- Li2AlNbO4 [P63/m], (31-40) surface, from the bulk band edges: ML-HSE06 ionization energy 3.85 eV
- MgGe(BO3)2 [R-3], (0001) surface, from the bulk band edges: ML-r2SCAN ionization energy 5.88 eV